Estimated by a model fitted to DFT

Pm-3m RuAl(110) on Pmmn RuB2(100)
functional: ML-predicted r2SCAN+rVV10
separation work: 4.96 J m-2

Fd-3m MgCu2(100) on Fm-3m NbN(100)
functional: ML-predicted r2SCAN+rVV10
separation work: 1.83 J m-2

cubic VTc(100)/orthorhombic Zn2SnO4(010) [spinel (110)] interface
functional: ML-predicted r2SCAN+rVV10
remark: this method failed a lab check: work of separation
separation work: 4.46 J m-2

hexagonal CuScO2(11-20)/orthorhombic AlInN2(100) [wurtzite (11-20)] interface
functional: ML-predicted r2SCAN+rVV10
separation work: 1.83 J m-2

cubic LaSb(100)/tetragonal V3S(100) interface
functional: ML-predicted r2SCAN+rVV10
separation work: 2.21 J m-2

tetragonal Na2HgO2(110)/monoclinic La2SiO5(010) interface
functional: ML-predicted r2SCAN+rVV10
separation work: 0.96 J m-2

cubic LaRh2(100)/cubic VIr3(100) interface
functional: ML-predicted r2SCAN+rVV10
separation work: 4.85 J m-2

cubic SrTl(110)/cubic Co2MnSn(100) interface
functional: ML-predicted r2SCAN+rVV10
separation work: 2.56 J m-2